Read every value below as a machine-learned estimate of what the stated method would give, not as a calculation or measurement. Some random noise has been added.

The estimated HSE06 hybrid DFT result for the Eb (neutral pair from neutral constituents, positive = bound) of a defect pair of vanadium at an interstitial site and a Ru dopant on a Zr site in O₄SiZr (#141) is 7.8 eV.
With estimated r2SCAN+rVV10, the work of separation for the TiAl(101)/CaZrO3(001) (orthorhombic perovskite structure) stack with 5.4 O atoms per square nanometre between the layers (remark: this method failed a lab check: a work of adhesion's change between two substrates) is 1.67 J/m^2.
Entry for the Ta_Zn-Li_Zn associate in zinc-blende ZnSe: estimated HSE06 hybrid DFT pair binding energy (neutral defects, > 0 is attractive) = 3.10 eV.
As for Zn at an interstitial site at an interface site in the NbSi2/SiGe(001) stack (remark: an idealized interface), the dopant segregation energy (positive if the dopant prefers the semiconductor interior to every interface site) with estimated r2SCAN meta-GGA comes out at about -1.9 eV.
Evaluating the interfacial work of separation for NiAl(110) on Sc2O3(110) (bixbyite structure) with B at a dose of 1.3e15 cm^-2 where the two meet (remark: not checked against measurements) with estimated r2SCAN meta-GGA gives 1.4 J/m^2.
With the estimated r2SCAN meta-GGA functional, the relaxed work of separation for TiN(001) on Mo-terminated Mo3Si(110) (A15 structure) with H impurities at 1.1e15 cm⁻² between them (remark: not checked against measurements) works out to 1.0 J/m^2.
The value we adopt for the estimated HSE06 hybrid DFT binding energy (positive if they attract) (between neutral defects) of a vanadium interstitial defect complexed with Mo replacing Zn in zinc-blende ZnS is 3.0 eV.
The estimated HSE06 hybrid DFT value of the association energy for neutral defects (positive = bound) for Co at a substitutional site complexed with Pd at a substitutional site (Co_Ge–Pd_Ge) in α-Ge is 0.6 eV.
The estimated HSE06 hybrid DFT neutral-interstitial binding energy for diamond cubic silicon (Fd-3m) containing the Mn interstitial attached to the dopant-decorated vacancy Zn4V is 1.85 eV.
Property: association energy (neutral defects, positive if bound); system: the $\mathrm{Zr_{Ge}}$-$\mathrm{Na_{i}}$ complex in zinc-blende SiGe (#216, ordered alloy structure); estimated HSE06 hybrid DFT value: 0.9 eV.
At the estimated r2SCAN+rVV10 level, the relaxed separation work for Au(111) on SrMoO4(001) (scheelite structure) with 9.5 atoms/nm² of F trapped beneath the film (remark: this method failed a lab check: a work of adhesion's change between two substrates) is 0.9 J/m^2.
For the (Zr_{Ge} + Cl_{Ge}) complex in diamond-cubic germanium, the complex binding energy (neutral pair from neutral constituents, > 0 is attractive) expected from estimated HSE06 hybrid DFT is about 2.5 eV.
For the dopant segregation energy (positive if the dopant prefers the semiconductor interior to every interface site) for an interface between RhSi and Ge(001) containing one Zn atom in an interstitial position (remark: an idealized interface), the estimated r2SCAN meta-GGA value is about -2.5 eV.
